Within ML-DD-RSH-CAM, La on Hg's site in Cu2HgSiSe4 (space group Pmn21) (remark: further charges may be stable) is found to have a (0/1+) thermodynamic transition level above the valence band edge of 1.44 eV.
Al on Ge's site in Be2GeSiP4 (space group I-4) was studied in ML-HSE06 (remark: further charges may be stable), where its (0/1+) thermodynamic transition level above the valence band edge equals 0.01 eV.
The O self-interstitial in Ge1 O6 W2 (space group Pa-3) was studied in ML-DD-RSH-CAM (remark: further charges may be stable), where its (0/1+) thermodynamic transition level above the valence band edge equals 1.21 eV.
Substitutional Cl on the O site in zirconia (space group I41/amd) was studied in ML-r2SCAN with HSE06 band edges (remark: further charges may be stable), where its (0/1+) thermodynamic transition level above the valence band edge equals 4.99 eV.
Within ML-HSE06, interstitial H in NbON (space group P21/c) (remark: further charges may be stable) is found to have a (0/1+) thermodynamic transition level above the valence band edge of 2.75 eV.
An As-on-N antisite defect in As1 N4 Sb3 (space group I-42m) was studied in ML-DD-RSH-CAM (remark: further charges may be stable), where its (0/1+) thermodynamic transition level above the valence band edge equals 0.38 eV.
Within ML-r2SCAN with HSE06 band edges, substitutional Mo on the Re site in Li5 O6 Re1 (space group C2/m) (remark: further charges may be stable) is found to have a (0/1+) thermodynamic transition level above the valence band edge of 1.20 eV.
Within ML-HSE06, Fe on Ti's site in BaCu2TiS4 (space group I222) (remark: further charges may be stable) is found to have a (0/1+) thermodynamic transition level above the valence band edge of 0.01 eV.
The Cd self-interstitial in cadmium metagermanate (space group I4/m) was studied in ML-r2SCAN with HSE06 band edges (remark: further charges may be stable), where its (0/1+) thermodynamic transition level above the valence band edge equals 3.21 eV.
Within ML-r2SCAN with HSE06 band edges, substitutional Fe on the In site in Bi3 In1 O6 (space group R-3) (remark: further charges may be stable) is found to have a (0/1+) thermodynamic transition level above the valence band edge of 0.88 eV.
Substitutional Ga on the Zn site in zinc selenide (space group P63mc) was studied in ML-HSE06 (remark: further charges may be stable), where its (0/1+) thermodynamic transition level above the valence band edge equals 2.44 eV.
Substitutional Cr on the Mg site in Cu2 Mg1 O4 (space group I41/a) was studied in ML-HSE06 (remark: further charges may be stable), where its (0/1+) thermodynamic transition level above the valence band edge equals 1.75 eV.
Within ML-HSE06, substitutional Ga on the Ge site in Ge2 Se1 Te1 (space group Pm) (remark: further charges may be stable) is found to have a (0/1+) thermodynamic transition level above the valence band edge of 0.04 eV.
Within ML-r2SCAN with HSE06 band edges, substitutional Eu on the Hg site in Hg3 Mg1 S4 (space group P-43m) (remark: further charges may be stable) is found to have a (0/1+) thermodynamic transition level above the valence band edge of 0.65 eV.
Substitutional Ge on the P site in Nd1 P3 Si1 (space group P21/c) was studied in ML-HSE06 (remark: further charges may be stable; 4f levels left out), where its (0/1+) thermodynamic transition level above the valence band edge equals 0.14 eV.
Within ML-HSE06, Co on H's site in C18H16CoN14O2 (space group P-1) (remark: further charges may be stable) is found to have a (0/1+) thermodynamic transition level above the valence band edge of 1.15 eV.